Estimates for ideal, clean interfaces

{"formula": "PtAl(100) [P213] on Bi2Se3(0001) [R-3m]", "xc": "ML-predicted r2SCAN+rVV10", "remark": "this method failed a lab check: work of separation", "work of interfacial separation [J/m2]": 0.75}
{"formula": "Pm-3m TbZn(100) on P63/mmc V2AlC(0001)", "xc": "ML-predicted r2SCAN+rVV10", "work of interfacial separation [J/m2]": 3.9}
{"formula": "P63/mmc Re(0001) on I41/a CaMoO4(112)", "xc": "ML-predicted r2SCAN+rVV10", "remark": "this method failed a lab check: work of separation", "work of interfacial separation [J/m2]": 1.26}
{"formula": "YB4(110) [P4/mbm] on Cu(100) [Fm-3m]", "xc": "ML-predicted r2SCAN+rVV10", "work of interfacial separation [J/m2]": 3.21}